# ML estimates (not calculations)

amorphous GaGeSe (atomic ratio Ga:Ge:Se = 20:11:69)
functional: ML-r2SCAN+rVV10
remark: a learned potential made the glass
formation energy per atom: -0.34 eV per atom

PbHfO3/KNbO3 on SrTiO3(001)
functional: an ML model of a dielectric-dependent hybrid + SOC
remark: this method failed a lab check
CBO (second layer − the first layer): -1.00 eV

Fm-3m PbTe(110) on I41/a NbO2(101)
functional: ML-r2SCAN+rVV10
remark: this method failed a lab check
ideal work of separation (W_sep): 0.72 J m-2

InSnSe3 bilayer
functional: ML-r2SCAN+rVV10
remark: this method failed a lab check
work of adhesion (Wad): 0.296 J m-2

amorphous Ta–Zr–Si–O (22 at.% Ta, 5.6 at.% Zr, 2.1 at.% Si and 70.3 at.% O)
functional: ML-r2SCAN+rVV10
remark: a learned potential made the glass
formation energy per atom: -3.12 eV per atom

rock-salt CdSe, H on the Se site, growth conditions most conducive to defect formation
functional: ML-r2SCAN+rVV10 with HSE06 band edges
remark: further charges may be stable
formation energy with the Fermi level at midgap: 0.72 eV

In0.0625Al0.9375P/GaP on In0.0625Al0.9375P(001)
functional: ML-HSE06 + SOC
remark: this method failed a lab check
CBO (second layer − the first layer): 0.44 eV

bilayer InPS4
functional: ML-r2SCAN+rVV10
remark: this method failed a lab check
work of adhesion (Wad): 0.237 J m-2

amorphous GeS (atomic ratio Ge:S = 15:85)
functional: ML-r2SCAN+rVV10
remark: a learned potential made the glass
formation energy per atom: -0.07 eV per atom

orthorhombic Nd2SrO4 (Cmcm, orthorhombic), O hopping between interstitial positions, ion charge: -2, path: the easiest
functional: ML-HSE06 on a learned potential's paths
activation barrier for hopping: 0.61 eV

cubic Be3ZnTe4 (P-43m, cubic), Al on the Be site, growth conditions most conducive to defect formation
functional: ML-r2SCAN with HSE06 band edges
remark: further charges may be stable
formation energy with the Fermi level at midgap: 0.54 eV

hexagonal Ti (P63/mmc, hexagonal), dilute solid solution of vanadium
functional: ML-r²SCAN
solution energy referenced to the solute's elemental chemical potential: 0.46 eV

amorphous Si–Ge–Na–O–N (23.5 at.% Si, 15.1 at.% Ge, 1.2 at.% Na, 25.3 at.% O and 34.9 at.% N)
functional: ML-r²SCAN
remark: a learned potential made the glass
εs: 7.9

triclinic Ag6In3B3S8O4 (P-1, triclinic)
functional: ML-r²SCAN
conduction-band effective mass: 0.31 m0

Y15Mn3Ge7B24 (P-3m1)
functional: ML-r²SCAN
shear modulus: 104 GPa

VPt3 on InAs(110)
functional: ML-r²SCAN
specific interface energy γi: 0.62 J m-2

orthorhombic ordered Hf2.5Zr0.5N2 (Pmmm, orthorhombic), (001) slab
functional: ML-GGA-PBEsol
γ_surf: 1.90 J m-2

amorphous Sn34Si33Zn26In7 oxide
functional: ML-r2SCAN+rVV10
remark: a learned potential made the glass
formation energy per atom: -2.13 eV per atom

amorphous FeGeP (atomic ratio Fe:Ge:P = 61:11:28)
functional: ML-r²SCAN
remark: a learned potential made the glass
volumetric mass density: 6.82 g/cm3

orthorhombic AlMnSbO5 (Pbam, orthorhombic)
functional: ML-r2SCAN+U
predicted band gap Eg: 1.09 eV

orthorhombic Mn3Rb4K2S6 (Ibam, orthorhombic)
functional: ML-r2SCAN+rVV10
predicted band gap Eg: 2.37 eV

β-Ga2O3/β-AlGaO3 on a (001) β-Al1.5In0.5O3 substrate
functional: an ML model of a dielectric-dependent hybrid + SOC
remark: this method failed a lab check
VBO (first layer − the second layer): 0.10 eV

amorphous Ti–Si–Al–B–O (13.6 at.% Ti, 11.5 at.% Si, 6.6 at.% Al, 3.1 at.% B and 65 at.% O)
functional: ML-r2SCAN+rVV10
remark: a learned potential made the glass
formation energy per atom: -3.07 eV per atom

tetragonal GeLa2Te4 (I-42d, tetragonal), (101) slab
functional: an ML model of the study of adsorption in HSE06 (starting from r2SCAN+rVV10's structures)
HSE06-calculated sulfur adsorption energy ΔE_S: -0.55 eV